These calculated values have been blurred a little, so none is exact.

For reference, the approximate r2SCAN (0/−1) acceptor level above the valence band for Ga_Si-V_C in 4H-SiC (P6₃mc, #186) is about 2.04 eV.
System: V_O-V_Zr in baddeleyite (ZrO₂) (remark: the host may rearrange around v_O–v_Zr(0)); functional: approximate PBE0; (0/−2) transition level above the valence band: about 1.72 eV.
The value we adopt for the approximate PBE0 (+1/−1) transition level above the valence band of B on Al's site next to interstitial H in wurtzite AlN (P63mc) is about 4.3 eV.
Result for La_Hf-La_Zr in HfZrO₄ (Pc, #7, ordered alloy structure) (remark: the host may rearrange around La_Hf–La_Zr(+1)), approximate PBE0 level, (+1/0) donor level above the valence band: 0.6 eV.
Note that the approximate HSE06 (0/−1) acceptor level above the valence band for C on Si's site next to Zr on Si's site in alpha-quartz SiO2 (P3221) is 6.9 eV.
Estimated (0/−1) acceptor level above the valence band for Li on Be's site next to a vacancy of O in wurtzite BeO (P63mc) (approximate HSE06): 5.2 eV.
The (+1/−1) transition level above the valence band for V_O-Hᵢ in alpha-quartz GeO₂ (P3₁21, #152), according to approximate r2SCAN, is about 4.23 eV.
The value we adopt for the approximate r2SCAN (+3/+2) triple donor level above the valence band of C_O-Fᵢ in baddeleyite (ZrO₂) (remark: C_O–F_i(+3) can rearrange into a lower defect; C_O–F_i(+2) can rearrange into a lower defect; C_O–F_i can rearrange into a lower defect) is about 2.28 eV.
Q: What is the approximate HSE06 (+2/0) transition level above the valence band for V_O-V_O in ZnO? A: 2.1 eV.
The value we adopt for the approximate r2SCAN (+3/+2) triple donor level above the valence band of La_Hf-N_O in monoclinic HfO₂ (remark: the host may rearrange around La_Hf–N_O(+3); La_Hf–N_O(+2) has rearranged away from the named sites; the host may rearrange around La_Hf–N_O(+2)) is 0.6 eV.
